Approximate values: calculated results with some random noise added.

Within approximate HSE06 hybrid DFT, the maximum E$_{saddle}$ among steps that move the dopant for Sb migration by the vacancy mechanism in SiC (P63mc, 4H, on Si's site, paired with a vacancy of Si, charge -2, unpaired electrons: 1) comes to about 1.70 eV.
The approximate r2SCAN meta-GGA functional places the maximum E$_{saddle}$ among steps that move the dopant for diffusion of oxygen-site sulfur via oxygen vacancies in β-gallium oxide (C2/m, charge state 0) at about 3.7 eV.
Going by approximate HSE06 hybrid DFT, the maximum E$_{saddle}$ among steps that move the dopant for diffusion of aluminum-site titanium via aluminum vacancies in zinc-blende aluminum arsenide (F-43m, charge state -2) should be about 0.98 eV.
The maximum E$_{saddle}$ among steps that move the dopant that approximate r2SCAN meta-GGA assigns to diffusion of carbon-site oxygen via carbon vacancies in 4H-silicon carbide (P6$_{3}$mc, charge state +2) is 2.79 eV.
If you need the maximum E$_{saddle}$ among steps that move the dopant for diffusion of oxygen-site carbon via oxygen vacancies in tetragonal strontium titanate (I4/mcm, charge state 0), approximate HSE06 hybrid DFT gives about 2.35 eV.
At the approximate r2SCAN meta-GGA level, the maximum E$_{saddle}$ among steps that move the dopant for diffusion of arsenic-site antimony via arsenic vacancies in ordered zinc-blende In$_{0.5}$Ga$_{0.5}$As (P-4m2, charge state +1) is about 2.60 eV.
The maximum E$_{saddle}$ among steps that move the dopant obtained with approximate HSE06 hybrid DFT for diffusion of gallium-site tin via gallium vacancies in wurtzite gallium nitride (P6$_{3}$mc, charge state -2) is about 1.54 eV.
With the approximate r2SCAN meta-GGA functional, the maximum E$_{saddle}$ among steps that move the dopant for diffusion of titanium-site chromium via titanium vacancies in C54 titanium disilicide (Fddd) works out to 3.30 eV.
Turning to As migration by the vacancy mechanism in TaN (P-6m2, WC-type, on N's site, paired with a vacancy of N), the approximate r2SCAN meta-GGA maximum E$_{saddle}$ among steps that move the dopant amounts to about 4.79 eV.
The table lists the approximate r2SCAN meta-GGA maximum E$_{saddle}$ among steps that move the dopant for diffusion of nitrogen-site phosphorus via nitrogen vacancies in WC-type tantalum nitride (P-6m2) as 4.63 eV.
The table lists the approximate r2SCAN meta-GGA maximum E$_{saddle}$ among steps that move the dopant for diffusion of nickel-site gallium via nickel vacancies in orthorhombic nickel monosilicide (Pnma) as 0.46 eV.
Estimated maximum E$_{saddle}$ among steps that move the dopant for diffusion of titanium-site nickel via titanium vacancies in hcp titanium (P6$_{3}$/mmc) (approximate r2SCAN meta-GGA): about 0.9 eV.
With approximate r2SCAN meta-GGA, the maximum E$_{saddle}$ among steps that move the dopant for diffusion of zirconium-site hafnium via zirconium vacancies in monoclinic zirconia (P2$_{1}$/c, charge state -4) is 1.65 eV.
For diffusion of tantalum-site titanium via tantalum vacancies in bcc tantalum (Im-3m), the maximum E$_{saddle}$ among steps that move the dopant expected from approximate r2SCAN meta-GGA is 0.82 eV.
The maximum E$_{saddle}$ among steps that move the dopant obtained with approximate HSE06 hybrid DFT for diffusion of fluorine-site chlorine via fluorine vacancies in fluorite-type calcium fluoride (Fm-3m, charge state +1) is about 0.16 eV.
For reference, the approximate HSE06 hybrid DFT maximum E$_{saddle}$ among steps that move the dopant for diffusion of aluminum-site hafnium via aluminum vacancies in θ-alumina (C2/m, charge state -2) is about 2.0 eV.
